Neural-network predictions for real and hypothetical materials:

compound  method  remark  mass density ρm [g/cm3]
Ge0.41Sb0.17Te0.18S0.24 glass  ML-r²SCAN+rVV10  a learned potential made the glass  4.87